Surrogate-model predictions

Pm-3m ScRh3(111) on P63/mmc MoSe2(0001) by ML-r²SCAN+rVV10 (remark: this method failed a lab check: work of separation) -> work per unit area to separate the interface into two free surfaces 1.77 J m⁻²
film of MoGe2 (001) [Pnma] on GaN (10-10) [P63mc] by ML-r²SCAN+rVV10 (remark: this method failed a lab check: work of separation) -> work per unit area to separate the interface into two free surfaces 2.1 J m⁻²